Surrogate-model predictions

{"compound": "P4mm BaTiO3(100) on P63mc KSnAs(10-10)", "method": "ML-predicted r2SCAN+rVV10", "work of separation W_sep [J/m^2]": 1}
{"compound": "I4/mcm Zr2Si(101) on P63/mmc PtSb(10-11)", "method": "ML-predicted r2SCAN+rVV10", "work of separation W_sep [J/m^2]": 3.39}
{"compound": "Fe(110)–LaB6(111) (calcium hexaboride type) interface", "method": "ML-predicted r2SCAN+rVV10", "remark": "this method has passed no lab check, and failed one on pairs that react", "work of separation W_sep [J/m^2]": 2.97}
{"compound": "layered antiperovskite Na4OI2(001)/stannite Cu2CdSnTe4(001) junction", "method": "ML-predicted r2SCAN+rVV10", "work of separation W_sep [J/m^2]": 0.28}
{"compound": "Cu(001)–Mo-terminated MoB2(0001) (rhombohedral MoB2 type) interface", "method": "ML-predicted r2SCAN+rVV10", "remark": "this method has passed no lab check, and failed one on pairs that react", "work of separation W_sep [J/m^2]": 4.19}
{"compound": "cuprite Cu2O(111)/cubic Xe(100) junction", "method": "ML-predicted r2SCAN+rVV10", "work of separation W_sep [J/m^2]": 0.24}
{"compound": "P63/mcm Zr5Ge3(10-10) on I4/mcm Mo5Si3(110)", "method": "ML-predicted r2SCAN+rVV10", "work of separation W_sep [J/m^2]": 3.87}
{"compound": "tetragonal Zr3Ge(100)/orthorhombic CaZrO3(010) junction", "method": "ML-predicted r2SCAN+rVV10", "remark": "this method failed a lab check: work of separation", "work of separation W_sep [J/m^2]": 2.36}
{"compound": "face-centered cubic Ag(111)/rhombohedral AlF3(10-14) junction", "method": "ML-predicted r2SCAN+rVV10", "remark": "this method failed a lab check: work of separation", "work of separation W_sep [J/m^2]": 0.32}
{"compound": "cubic SrMg(110)/fcc Pt(111) junction", "method": "ML-predicted r2SCAN+rVV10", "work of separation W_sep [J/m^2]": 3.52}
{"compound": "P3121 Te(10-10) on R-3m GaGeTe(0001)", "method": "ML-predicted r2SCAN+rVV10", "work of separation W_sep [J/m^2]": 0.24}
{"compound": "fcc Au(111)/cubic SrPd2(110) junction", "method": "ML-predicted r2SCAN+rVV10", "work of separation W_sep [J/m^2]": 2.4}